# Predictions of a model fitted to DFT for possibly hypothetical materials

At the ML-DFT (r2SCAN) level, Li2Zr3N4 (R3m, rhombohedral) shows an average volume per atom of 11.1 Å^3/atom.
According to ML-DFT (r2SCAN), SbAs7S6 (Pm, monoclinic) has a maximum ωLO(Γ) of 365 1/cm.